We used a machine-learned model to estimate what the named method would give for every value below; these are not calculations or measurements. Some random noise has been added.

As for Ga substituting for Ge at the Ge (001) face beneath a layer of CoSi<sub>2</sub> (remark: an idealized interface), the interfacial dopant segregation energy with surrogate r2SCAN comes out at -0.2 eV.
Surrogate r2SCAN | Ag at an interstitial site in the interfacial region of Er<sub>3</sub>Si<sub>5</sub>/Si (110) (remark: an idealized interface) | bulk-to-interface transfer energy (dopant energy at the best interface site minus that in the semiconductor) | about -2.5 eV
In the surrogate r2SCAN description of ZrGe on Si (001) with the Ti_i defect at the interface (remark: an idealized interface), the interface segregation energy is -2.4 eV.
For the binding energy (positive if bound) for neutral defects for the V_O-Pd_La associate in rhombohedral lanthanum aluminium oxide, the surrogate HSE06 value is 2.6 eV.
Note on the NbPtSi/Si (001) heterointerface hosting a single Zn interstitial (remark: an idealized interface): segregation energy (negative when the best interface site is more stable than a site inside the semiconductor) with surrogate r2SCAN is about -1.8 eV.
Within surrogate r2SCAN, the interfacial segregation energy (energy at the preferred interface site, taking the semiconductor interior as zero) for the a-HfO<sub>2</sub>/Si<sub>3</sub>Ge (001) heterointerface hosting Al occupying one Si site (remark: an idealized interface; a learned potential made the glass) comes to -0.8 eV.
